Predictions of a model fitted to DFT for possibly hypothetical materials.

CsCl-type NdCd(110)/cubic ZrMo<sub>2</sub>(100) stack by ML-r2SCAN+rVV10 (remark: this method failed a lab check) => interface separation energy 2.94 J m⁻²
Fm-3m BaS(100) on I-43m Ca4Al6O13(100) by ML-r2SCAN+rVV10 (remark: this method failed a lab check) => interface separation energy 0.88 J m⁻²
cubic TiPtSn(110)/rock-salt terbium nitride (100) stack by ML-r2SCAN+rVV10 (remark: this method failed a lab check) => interface separation energy 1.77 J m⁻²
R-3m Bi4Te3(10-11) on 6H SiC(10-10) by ML-r2SCAN+rVV10 (remark: this method failed a lab check) => interface separation energy 2.13 J m⁻²
Fm-3m NaBr(100) on P-4m2 HgCdTe2(001) [zincblende (100)] by ML-r2SCAN+rVV10 (remark: this method failed a lab check) => interface separation energy 0.24 J m⁻²
cubic germanium telluride (110)/tetragonal Ba<sub>2</sub>Nb<sub>5</sub>O<sub>9</sub>(001) stack by ML-r2SCAN+rVV10 (remark: this method failed a lab check) => interface separation energy 0.88 J m⁻²
Fm-3m Au(110) on I4/mmm NbPd3(001) by ML-r2SCAN+rVV10 (remark: this method failed a lab check) => interface separation energy 3.68 J m⁻²
cubic Mo<sub>3</sub>Ge(100)/hexagonal LaZn<sub>5</sub>(11-21) stack, lattice match 3 by ML-r2SCAN+rVV10 (remark: this method failed a lab check) => interface separation energy 3.24 J m⁻²
monoclinic zinc tungstate (010)/α-AlAsO<sub>4</sub>(01-12) stack, lattice match 3 by ML-r2SCAN+rVV10 (remark: this method failed a lab check) => interface separation energy 1.23 J m⁻²
cubic Co<sub>2</sub>MnSi(111)/CaCu5-type YCo<sub>5</sub>(10-10) stack by ML-r2SCAN+rVV10 (remark: this method failed a lab check) => interface separation energy 4.72 J m⁻²
ferroelectric orthorhombic hafnium oxide (100)/cubic yttrium oxide (110) stack by ML-r2SCAN+rVV10 (remark: this method failed a lab check) => interface separation energy 2.15 J m⁻²
cubic barium telluride (100)/tetragonal copper gallium telluride (110) stack by ML-r2SCAN+rVV10 (remark: this method failed a lab check) => interface separation energy 0.35 J m⁻²
tetragonal PZT 50/50 (100) [perovskite (110)]/tetragonal copper indium sulfide (110) stack by ML-r2SCAN+rVV10 (remark: this method failed a lab check) => interface separation energy 1.11 J m⁻²
tetragonal niobium arsenide (001)/tantalum nitride (10-11) [P-6m2] stack by ML-r2SCAN+rVV10 (remark: this method failed a lab check) => interface separation energy 4.67 J m⁻²
F-43m BN(110) on Fddd Sc2S3(001) by ML-r2SCAN+rVV10 (remark: this method failed a lab check) => interface separation energy 0.54 J m⁻²
rhombohedral arsenic(0001)/trigonal SrMg<sub>2</sub>Sb<sub>2</sub>(10-11) stack by ML-r2SCAN+rVV10 (remark: this method failed a lab check) => interface separation energy 0.40 J m⁻²
trigonal tin disulfide (0001)/rhombohedral potassium bromate (11-20) stack by ML-r2SCAN+rVV10 (remark: this method failed a lab check) => interface separation energy 0.20 J m⁻²
tetragonal zirconium trialuminide (001)/cubic SiGe(110) stack by ML-r2SCAN+rVV10 (remark: this method failed a lab check) => interface separation energy 2.37 J m⁻²
body-centered tetragonal indium(101)/cubic iron(II,III) oxide (100) stack by ML-r2SCAN+rVV10 (remark: this method failed a lab check) => interface separation energy 1.20 J m⁻²
P-3m1 TiSe2(0001) on Pm-3n V3Si(100) by ML-r2SCAN+rVV10 (remark: this method failed a lab check) => interface separation energy 1.98 J m⁻²
orthorhombic Pd<sub>3</sub>S(001)/cubic germanium telluride (110) stack by ML-r2SCAN+rVV10 (remark: this method failed a lab check) => interface separation energy 1.90 J m⁻²
fcc palladium(111)/double perovskite tricalcium tungstate (010) stack by ML-r2SCAN+rVV10 (remark: this method failed a lab check) => interface separation energy 1.37 J m⁻²
bcc sodium(110)/cubic Li<sub>2</sub>AgSb(110) stack by ML-r2SCAN+rVV10 (remark: this method failed a lab check) => interface separation energy 0.79 J m⁻²
Cmcm ZrSi2(001) on I-42d CuInTe2(001) by ML-r2SCAN+rVV10 (remark: this method failed a lab check) => interface separation energy 1.25 J m⁻²
Fd-3m TiW(100) [bcc (100)] on Fm-3m TaC(100) by ML-r2SCAN+rVV10 (remark: this method failed a lab check) => interface separation energy 4.92 J m⁻²
P63/mmc Nd(0001) on P63/mcm Ti5Si3(0001) by ML-r2SCAN+rVV10 (remark: this method failed a lab check) => interface separation energy 2.73 J m⁻²
orthorhombic AlInN<sub>2</sub>(110) [wurtzite (10-10)]/cubic copper(I) bromide (100) stack by ML-r2SCAN+rVV10 (remark: this method failed a lab check) => interface separation energy 1.22 J m⁻²
hexagonal PtSb(10-10)/cubic Ca<sub>3</sub>BiN(110) stack by ML-r2SCAN+rVV10 (remark: this method failed a lab check) => interface separation energy 1.09 J m⁻²
palmierite-type barium orthovanadate (0001)/monoclinic bismuth scandate (010) stack by ML-r2SCAN+rVV10 (remark: this method failed a lab check) => interface separation energy 0.74 J m⁻²
hexagonal molybdenum diselenide (0001)/cubic xenon(110) stack by ML-r2SCAN+rVV10 (remark: this method failed a lab check) => interface separation energy 0.16 J m⁻²
B2 VTc(110)/cubic potassium manganese fluoride (111) stack by ML-r2SCAN+rVV10 (remark: this method failed a lab check) => interface separation energy 1.51 J m⁻²
cubic MgAu(110)/cubic aluminum arsenide (110) stack by ML-r2SCAN+rVV10 (remark: this method failed a lab check) => interface separation energy 1.26 J m⁻²